These calculated values have been blurred a little, so none is exact

HfO2 [Pca21], N on O's site next to a vacancy of O by approximate HSE06 (remark: a level of N_O–v_O may be missing) => complex binding energy (> 0 is attractive) for neutral defects 1.92 eV
4H-SiC, V_C–Ge_Si by approximate HSE06 => complex binding energy (> 0 is attractive) for (Ge_Si-V_C)¹⁺ from Ge_Si⁰ + V_C¹⁺ 0.31 eV